Within ML-r2SCAN meta-GGA, a (010) slab of BeSbO₂ (Pbca, No. 61) is found to have an ionization energy of 4.86 eV.
Mg₂ZnAu (P4/mmm, No. 123) was studied in ML-r2SCAN meta-GGA, where its formation energy equals -0.35 eV/atom.